Q: What does ML-r2SCAN+rVV10 give for Fr₂PoBr₄Cl₂ (I4/mmm)?
A: The hole effective mass is 1.7 m0.

Task: estimate the ML-r2SCAN+rVV10 result for MgPS₂I (C2/m).
Answer: hole effective mass 1.5 m0

Task: estimate the ML-r²SCAN result for NbAg₃F₈ (C222).
Answer: hole effective mass 4 m0

Task: estimate the ML-r2SCAN+rVV10 result for K2SrAmSe4 (P2/m).
Answer: hole effective mass 1.6 m0

Task: estimate the ML-r2SCAN+rVV10 result for GeH₆N₂Se₃ (Pbcn).
Answer: hole effective mass 1.8 m0

Task: estimate the ML-r²SCAN result for strontium metaantimonate (P-31m).
Answer: hole effective mass 6 m0

Task: estimate the ML-r2SCAN+U result for Li3SnRhO5 (P-1).
Answer: hole effective mass 5 m0

Q: What does ML-r2SCAN+rVV10 give for TlAs₄O₆At (P6/mmm)?
A: The hole effective mass is 0.8 m0.

Q: What does ML-r²SCAN give for YCuHgSe3 (Cmcm)?
A: The hole effective mass is 0.8 m0.

Q: What does ML-r2SCAN+U give for PaCoNaO₄ (Imma)?
A: The hole effective mass is 5 m0.

Task: estimate the ML-r2SCAN+rVV10 result for BaPbBr4 (P4/mmm).
Answer: hole effective mass 1.3 m0

Q: What does ML-r2SCAN+rVV10 give for Sr₂KH₂₀Br₄N₇ (P1)?
A: The hole effective mass is 5 m0.

Q: What does ML-r2SCAN+rVV10 give for Si₇H₇NO₅S (P-1)?
A: The hole effective mass is 4 m0.

Task: estimate the ML-r2SCAN+rVV10 result for C₂₄H₂₀Mg₂F₂N₁₂O₂ (P-1).
Answer: hole effective mass 10 m0

Task: estimate the ML-r2SCAN+rVV10 result for VNa₂Cl₆ (Cmme).
Answer: hole effective mass 4 m0

Task: estimate the ML-r2SCAN+U result for Fe₂ZnCeO₆ (Pm).
Answer: hole effective mass 1.9 m0

Task: estimate the ML-r2SCAN+rVV10 result for C₈H₂CaCl₂O₄ (P2₁/c).
Answer: hole effective mass 8 m0

Q: What does ML-r²SCAN give for ZrNa₂TeO₆ (P-1)?
A: The hole effective mass is 4 m0.

Task: estimate the ML-r²SCAN result for RhTbMg₃O₆ (R-3c).
Answer: hole effective mass 3 m0

Q: What does ML-HSE06 with spin–orbit coupling give for Bi₇Y₈LaS₂₄ (R3m)?
A: The hole effective mass is 1.3 m0.

Task: estimate the ML-r2SCAN+rVV10 result for RhCdCsCl₆ (P312).
Answer: hole effective mass 11 m0

Task: estimate the ML-r2SCAN+U result for RuCrSc₂O₆ (C2/m).
Answer: hole effective mass 4 m0

Q: What does ML-r2SCAN+rVV10 give for C₄H₅N₃I₂ (P-1)?
A: The hole effective mass is 4 m0.

Task: estimate the ML-r2SCAN+U result for Pt₂CoO₆ (C2/m).
Answer: hole effective mass 2.7 m0

Q: What does ML-r2SCAN+rVV10 give for CuKRbF₄ (Pmmm)?
A: The hole effective mass is 2.2 m0.

Task: estimate the ML-r²SCAN result for MoTiLi₂O₆ (R3).
Answer: hole effective mass 3.0 m0

Task: estimate the ML-r2SCAN+rVV10 result for SnKRbTeS₂ (P2/m).
Answer: hole effective mass 1.2 m0

Q: What does ML-r2SCAN+rVV10 give for Au₃Li₃I₂Br₄F₆ (C2/c)?
A: The hole effective mass is 1.8 m0.

Task: estimate the ML-r²SCAN result for RbZnO₃H₃ (P4₂bc).
Answer: hole effective mass 4 m0

Task: estimate the ML-r²SCAN result for Mg2OSe (Pmmn).
Answer: hole effective mass 0.8 m0

Task: estimate the ML-r2SCAN+rVV10 result for H11Pt3C3N5O4 (P-1).
Answer: hole effective mass 1.1 m0

Task: estimate the ML-r²SCAN result for lanthanum sesquioxide (C2/m).
Answer: hole effective mass 3 m0